A fitted model's guesses for known or invented materials

Calculations on Ca3 Mg4 O8 Sr1 [R-3] with ML-HSE06 yield an electronic permittivity of 3.2.

With ML-PBEsol, we obtain for a (01-1)-oriented Cu7 In12 surface [P-1] a work function of 4.2 eV.

With ML-r²SCAN+rVV10 with HSE06 band edges, we obtain for P41212 Ti5Si4(001) on Pnma Sr3GeO(100) (remark: this method failed a lab check) an electron barrier of 0.6 eV.

Calculations on CaSnGeO5 [P-1] (at 300 K) with ML-r2SCAN yield an isotopically pure lattice thermal conductivity of 3.0 W/(m K).

With ML-r2SCAN, we obtain for the Ga3Ni/a-ZrO2 interface (remark: a learned potential made the glass) a unrelaxed work of separation of 0.7 J/m².

Calculations on a NiSi (001) (Pnma)/CoSi (100) (P213) junction with ML-r²SCAN+rVV10 (remark: this method failed a lab check) yield a work of separation of 3.3 J/m².

With an ML model of a dielectric-dependent hybrid + SOC, we obtain for the Ca0.5Ba0.5HfO3/LaInO3 interface, (001) orientation, at the in-plane lattice constant of Ba0.5Pb0.5TiO3 (remark: this method failed a lab check) an electron barrier from the first layer into the second of -0.4 eV.

Calculations on the Sc (0001)/WO3 (010) interface with ML-r²SCAN+rVV10 with HSE06 band edges yield an electron barrier of 0.0 eV.